A fitted model's guesses (not first-principles results).

Formula & Theory & Remark & Work of separation [J/m²] \\
\hline
two-layer Co(SH)2 slab & ML-r2SCAN+rVV10 & this method failed a lab check & 0.487 \\
bilayer CrPS4 & ML-r2SCAN+rVV10 & this method failed a lab check & 0.254 \\
two-layer Pt2TlSe3 slab & ML-r2SCAN+rVV10 & this method failed a lab check & 0.478 \\
two-layer V2Se slab & ML-r2SCAN+rVV10 & this method failed a lab check & 0.489 \\
two-layer NbAuS4 slab & ML-r2SCAN+rVV10 & this method failed a lab check & 0.305 \\
two-layer Nb3RhSe8 slab & ML-r2SCAN+rVV10 & this method failed a lab check & 0.356 \\
two-layer TaNi2TeSe slab & ML-r2SCAN+rVV10 & this method failed a lab check & 0.366 \\
two-layer HfTiSe4 slab & ML-r2SCAN+rVV10 & this method failed a lab check & 0.306 \\
two-layer PtTeS slab & ML-r2SCAN+rVV10 & this method failed a lab check & 0.359 \\
two-layer NaNbCl6 slab & ML-r2SCAN+rVV10 & this method failed a lab check & 0.219 \\
two-layer Nb2AgSe4 slab & ML-r2SCAN+rVV10 & this method failed a lab check & 0.413 \\
bilayer InGaS3 & ML-r2SCAN+rVV10 & this method failed a lab check & 0.259 \\
two-layer NbTe3 slab & ML-r2SCAN+rVV10 & this method failed a lab check & 0.409 \\
two-layer CoO slab & ML-r2SCAN+rVV10 & this method failed a lab check & 0.466 \\
two-layer Y3Te4 slab & ML-r2SCAN+rVV10 & this method failed a lab check & 0.286 \\
two-layer MnS2 slab & ML-r2SCAN+rVV10 & this method failed a lab check & 0.301 \\